A fitted model's guesses for materials that may not exist:

Tl3CeAc2Te6 [C2/m], interstitial H, in the growth that favours it most | ML-r2SCAN+rVV10 with HSE06 band edges (remark: further charges may be stable) | E_form (E_F at midgap) 1.31 eV